Surrogate-model predictions

Ir (100) on top of ZnSe (110) / ML-r2SCAN+rVV10 (remark: this method failed a lab check: work of separation) / work of separation W_sep 2.48 J/m2